Output of a DFT surrogate for possibly hypothetical materials

## film of AlInAs$_2$(001) [P$\bar{4}$m2] [zincblende (100)] on AlInP$_2$(100) [P$\bar{4}$m2] [zincblende (110)]
ML-r2SCAN+rVV10 with HSE06 band edges results
barrier height for holes going from the film to the substrate: 0.4 eV

## film of RuGa$_2$(001) [Fddd] on Ge$_2$As$_2$Te$_5$(0001) [P$\bar{3}$m1]
ML-r2SCAN+rVV10 with HSE06 band edges results
barrier height for holes going from the film to the substrate: 0.6 eV

## film of rubidium bromide (100) [Fm$\bar{3}$m] on molybdenum trioxide (100) [Pnma]
ML-r2SCAN+rVV10 with HSE06 band edges results
barrier height for holes going from the film to the substrate: 2.4 eV

## film of SrGeTeO$_6$(0001) [P312] on thallium bismuth sulfide (10$\bar{1}$1) [R$\bar{3}$m], fit 2
ML-r2SCAN+rVV10 with HSE06 band edges results
barrier height for holes going from the film to the substrate: -3.1 eV

## film of strontium metaniobate (011) [P2$_1$/c] on indium phosphide (100) [F$\bar{4}$3m]
ML-r2SCAN+rVV10 with HSE06 band edges results
barrier height for holes going from the film to the substrate: -2.9 eV

## film of Cu$_2$ZnGeTe$_4$(001) [I$\bar{4}$] on hafnium oxide (111) [Fm$\bar{3}$m]
ML-r2SCAN+rVV10 with HSE06 band edges results
barrier height for holes going from the film to the substrate: 3.4 eV

## film of barium tungstate (001) [I4$_1$/a] on silica(01$\bar{1}$1) [P3$_2$21]
ML-r2SCAN+rVV10 with HSE06 band edges results
barrier height for holes going from the film to the substrate: 0.3 eV

## film of dicalcium silicate (100) [Pnma] on germanium(111) [Fd$\bar{3}$m]
ML-r2SCAN+rVV10 with HSE06 band edges results
barrier height for holes going from the film to the substrate: -3.2 eV

## film of xenon(110) [Fm$\bar{3}$m] on strontium hafnate (010) [Pnma]
ML-r2SCAN+rVV10 with HSE06 band edges results
barrier height for holes going from the film to the substrate: -1.6 eV

## film of platinum diarsenide (100) [Pa$\bar{3}$] on potassium magnesium hydride (100) [Pm$\bar{3}$m]
ML-r2SCAN+rVV10 with HSE06 band edges results
barrier height for holes going from the film to the substrate: 1.7 eV

## film of potassium niobate (010) [Amm2] on aluminum arsenide (110) [F$\bar{4}$3m]
ML-r2SCAN+rVV10 with HSE06 band edges results
barrier height for holes going from the film to the substrate: -3.4 eV

## film of Al$_5$C$_3$N(0001) [P6$_3$/mmc] on Sr$_4$As$_2$O(001) [I4/mmm], fit 2
ML-r2SCAN+rVV10 with HSE06 band edges results
barrier height for holes going from the film to the substrate: -0.7 eV